# Machine-learning estimates for materials that may not exist (not simulated directly)

According to ML-r2SCAN meta-GGA, Mn6In2P (P-62m) has a θ_D of 342 K.
According to ML-HSE06 hybrid DFT, a Te substitutional on Sb in Y3Au3Sb4 (I-43d) (remark: further charges may be stable) has a (1+/0) CTL below the CBM of 0.01 eV.